1. PbSe(110)/HgCdO₂(111̄) heterojunction: ML-r2SCAN+rVV10 with HSE06 band edges valence-band offset (PbSe minus HgCdO₂) 1.7 eV
2. amorphous SiO₂/HfO₂ stack with an oxide layer whose cations are 50% scandium and 50% technetium: ML-r²SCAN (remark: a learned potential made the glass; this method failed a lab check; the HfO2 is largely crystalline) threshold voltage shift -0.22 V
3. Sr₂TeF₂ (space group I4/mmm): ML-r2SCAN, averaged at 300 K, over all directions average hole effective mass 0.7 m₀
4. Sr4NiO5 (space group Pmmn): ML-r2SCAN+U+rVV10 estimated band gap 2.3 eV
5. vanadium pentasulfide (space group Pnma), W substitutional on vanadium (W_V): ML-HSE06 (remark: further charges may be stable) (1-/0) level relative to the valence band maximum 1.2 eV
6. AgScO₂(0001)/NaInSe₂(011̄2) heterojunction: ML-r2SCAN+rVV10 with HSE06 band edges valence-band offset (AgScO₂ minus NaInSe₂) 0.9 eV
7. YbI2P2 (space group P-3m1), (0001) surface: an ML model of the study of adsorption in HSE06 (starting from r2SCAN's structures) HSE06 adsorption energy of OH 1.1 eV
8. Na3Tm2InSe6 (space group C2/m), Cu on Tm's site: ML-r2SCAN+rVV10 with HSE06 band edges (remark: further charges may be stable; 4f levels left out) (1-/0) level relative to the valence band maximum 0.7 eV
9. Ge2TeSe (space group R3m), Al on Ge's site, in the growth that favours it most: ML-r2SCAN+rVV10 with HSE06 band edges (remark: further charges may be stable) defect formation energy E^f for a mid-gap Fermi level 1.1 eV
10. In₀.₁₂₅Al₀.₈₇₅As₀.₂₅Sb₀.₇₅/In₀.₆₈₇₅Al₀.₃₁₂₅As₀.₈₇₅Sb₀.₁₂₅ interface grown on InAs(001): ML-HSE06 with spin–orbit coupling (remark: this method failed a lab check) conduction-band offset (In₀.₆₈₇₅Al₀.₃₁₂₅As₀.₈₇₅Sb₀.₁₂₅ minus In₀.₁₂₅Al₀.₈₇₅As₀.₂₅Sb₀.₇₅) -0.9 eV
11. Bi (space group R-3m), dilute Pt solute: ML-r2SCAN+rVV10 impurity solution energy relative to its pure element 0.7 eV
12. TiPtSn (space group F4̄3m), Sb substitutional on Sn (Sb_Sn): ML-DD-RSH-CAM (remark: further charges may be stable) (0/1+) level relative to the valence band maximum 1.2 eV
13. Al₀.₉₃₇₅Ga₀.₀₆₂₅As₀.₃₁₂₅P₀.₂₅Sb₀.₄₃₇₅/Al₀.₆₈₇₅Ga₀.₃₁₂₅As₀.₅Sb₀.₅ interface grown on InP(110): ML-HSE06 with spin–orbit coupling (remark: this method failed a lab check) conduction-band offset (Al₀.₆₈₇₅Ga₀.₃₁₂₅As₀.₅Sb₀.₅ minus Al₀.₉₃₇₅Ga₀.₀₆₂₅As₀.₃₁₂₅P₀.₂₅Sb₀.₄₃₇₅) 0.2 eV
14. Ta₂O₅-SiO₂-ZrO₂-Sc₂O₃ glass (molar ratio 28:38.7:28:5.3): ML-r2SCAN+rVV10 (remark: a learned potential made the glass) ΔE_f -3.2 eV per atom
15. Ag₁₄Te₁₈Mo₃Pd (space group C2/m): ML-PBEsol elastic shear modulus 9 GPa
16. gallium nitride (space group Fm3̄m), Ga diffusing interstitially, ion charge: 3, path: the easiest: ML-r2SCAN on a learned potential's paths barrier height for migration 0.7 eV
17. (101̄0) PdBi surface (space group P6₃/mmc): ML-RPBE E_ads of OOH (RPBE) 3.9 eV
18. CdNb deposited on amorphous HfSiO₄: ML-r²SCAN (remark: a learned potential made the glass; this method failed a lab check) effective work function (EWF) 4.0 eV
19. (1 1 0) Mg₂NiV₃ surface (space group P4₃32): ML-r²SCAN WF 3.7 eV
20. AlGa (space group R-3m), (10-110) surface: an ML model of the study of adsorption in HSE06 (starting from r2SCAN's structures) HSE06-calculated sulfur adsorption energy ΔE_S -1.2 eV
21. Fm-3m GeTe(100) on P6422 TaSi2(10-10): ML-r2SCAN+rVV10 (remark: this method failed a lab check) work per unit area to separate the interface into two free surfaces 1.9 J/m^2
22. W₈V₃O₁₈ (space group P1): ML-HSE06 estimated band gap 0.9 eV
23. ZrBi contact on AlGaN₂(0001): ML-r²SCAN interface energy 0.6 J/m^2
24. HfSrS (space group P4/nmm): ML-PBEsol with spin–orbit coupling ρ(300 K) 37 uOhm cm